Surrogate-model predictions

| compound | symmetry | case | theory | result |
|---|---|---|---|---|
| wurtzite GaN | P63mc | first-neighbour pair formed by Hf substituting for Ga and W substituting for Ga | estimated HSE06 | association energy for Hf_Ga(+1) + W_Ga(0) + e⁻ → Hf_Ga–W_Ga(0) 0.41 eV |
| silicon | - | Ag_Si substitutional defect and Pt at a site normally held by Si side by side | ML-predicted HSE06 | binding energy of the complex formed via Ag_Si(0) + Pt_Si(0) → Ag_Si–Pt_Si(0) 1.54 eV |
| 4H-SiC | - | F in place of one Si atom paired with Mn on the Si site | ML-predicted HSE06 | charge-conserving binding energy for F_Si(+1) + Mn_Si(0) → F_Si–Mn_Si(+1) 0.92 eV |
| crystalline InGaZnO4, with Ga and Zn ordered in rows | - | vacant Zn site paired with an O interstitial | surrogate HSE06 | binding energy (positive if they attract) (between neutral defects) 1.99 eV |
| anatase TiO2 | - | In substituting for Ti paired with a C_i interstitial | surrogate HSE06 | binding energy of the +1 complex 0.48 eV |
| alpha-quartz SiO2 | P3221 | interstitial copper beside yttrium replacing a silicon atom | ML-HSE06 | binding energy, neutral complex from neutral partners 6.18 eV |
| HfSiO4 | I41/amd | Al substituting for Hf paired with an As_O substitution | ML-HSE06 | neutral binding energy 3.37 eV |
| monoclinic HfO2 | - | complex of the As_Hf substitutional defect and the N interstitial at nearest-neighbour separation | surrogate HSE06 | stabilization energy of the pair in As_Hf(-3) + N_i(-3) → As_Hf–N_i(-6) -1.03 eV |
| cubic BAs | F-43m | Cu on B's site next to interstitial vanadium (V, which isn't a vacancy) | ML-HSE06 hybrid DFT | binding energy Eb (Cu_B (q = -2) + vanadium_i (q = +1) -> (Cu_B-vanadium_i) (q = -1), > 0 is attractive) 1.58 eV |
| rutile GeO2 | P42/mnm | In on the Ge sublattice with the Si_O substitutional defect as its nearest neighbour | ML-predicted HSE06 | complex binding energy, In_Ge(-1) + Si_O(+4) → In_Ge–Si_O(+3) 2.23 eV |
| C | Fd-3m | complex of a K atom at an interstitial site and a Li_i interstitial | ML-HSE06 | E_B (neutral) 2.9 eV |
| fluorite CaF2 | - | first-neighbour pair formed by Be on the Ca sublattice and the Ge-on-Ca substitution | estimated HSE06 | pair binding energy (Be_Ca(+1) + Ge_Ca(+2) → Be_Ca–Ge_Ca(+3)) 0.13 eV |
| HfZrO4 | Pc | nearest-neighbor pair of Na at a Hf site and I replacing an O atom, an ordered alloy | surrogate HSE06 | binding energy (positive if they attract) (I_O(-1) + Na_Hf(-3) → I_O–Na_Hf(-4)) 0.6 eV |
| hexagonal La2O3 | - | substitutional zinc on the lanthanum sublattice beside a copper atom occupying a lanthanum site | ML-HSE06 | binding energy (Fermi level at mid-gap) 0.16 eV |
| zinc-blende CdTe | - | Sb_Cd substitution paired with a missing cadmium atom | ML-predicted HSE06 | binding energy (positive if they attract) (Fermi level at mid-gap) 0.62 eV |
| sinoite (Si2N2O) | - | substitutional Se on the N sublattice beside a F_N substitution | ML-HSE06 | energy released by the reaction F_N(+2) + Se_N(+1) → F_N–Se_N(+3) -1 eV |
| 2H-AlN | - | As_N substitutional defect adjacent to a single Li atom replacing Al | ML-predicted HSE06 | binding energy associated with As_N(+1) + Li_Al(-1) → As_N–Li_Al(0) 2.79 eV |
| monoclinic ZrO2 | P21/c | Si on the Zr sublattice next to an interstitial N atom | surrogate HSE06 | binding energy of the pair in charge state -1 1.21 eV |
| zinc-blende GaP | - | Mo on the Ga site paired with Si on the Ga site | ML-estimated HSE06 | fixed-charge binding energy (q = +2) -0.25 eV |
| zinc-blende InP | - | As on the P site paired with Ga in place of one P atom | ML-HSE06 | pair binding energy at total charge +1 0.24 eV |
| 2H-MoS2 | P63/mmc | Be_Mo-Se_S pair | surrogate HSE06 | neutral binding energy 0.29 eV |
| cubic Sc2O3 | - | K_i-N_i pair | ML-predicted HSE06 | energy gain upon K_i(+1) + N_i(-3) → K_i–N_i(-2) 1.41 eV |
| zinc-blende ZnS | - | Re substituting for Zn beside Br at a S site | ML-HSE06 | binding energy (positive if they attract) (between neutral defects) 1.31 eV |
| α-Al2O3 | - | nearest-neighbour configuration of the Sn_Al substitutional defect and Ga at a site normally held by Al | estimated HSE06 | defect-pair binding energy for Ga_Al(0) + Sn_Al(+1) → Ga_Al–Sn_Al(+1) 0.03 eV |
| zinc-blende GaAs | F-43m | Se_As substitutional defect adjacent to Sn at a site normally held by Ga | surrogate HSE06 | charge-conserving binding energy for Se_As(+1) + Sn_Ga(+1) → Se_As–Sn_Ga(+2) -0.48 eV |
| diamond-cubic Ge | Fd-3m | nearest-neighbour pair of Ni at an interstitial site and an extra F atom between lattice sites | surrogate HSE06 | binding energy when E_F lies at mid-gap 0.23 eV |
| In0.5Ga0.5As, with In and Ga in alternate (001) planes (the real alloy is mostly random) | - | nearest-neighbour configuration of substitutional Y on the Ga site and the Y-on-In substitution | estimated HSE06 | energy lowering upon pairing, Y_Ga(0) + Y_In(0) → Y_Ga–Y_In(0) -0.03 eV |
| beta-Ga2O3 | C2/m | Ca_Ga-Mo_Ga complex | ML-HSE06 | neutral-state association energy 2.9 eV |
| bulk 2H-WS2 | - | Nb at a site normally held by W adjacent to a single Re atom replacing W | ML-predicted HSE06 | binding energy (positive if they attract) (Fermi level at the valence band's top) 0.43 eV |
| zinc-blende ZnTe | - | N_Te-Te_i complex | ML-predicted HSE06 | binding energy (positive if they attract) (N_Te(-1) + Te_i(+1) → N_Te–Te_i(0)) 0.99 eV |
| tetragonal rutile SnO2 | - | W-on-Sn substitution as a nearest neighbour of Hf occupying one Sn site | estimated HSE06 | pair binding energy for a Fermi level at mid-gap 0.2 eV |
| bixbyite In2O3 | - | complex of substitutional tungsten on the indium sublattice and a vacancy on the oxygen site | estimated HSE06 | equilibrium binding energy at the host's own trapped hole's level -1.79 eV |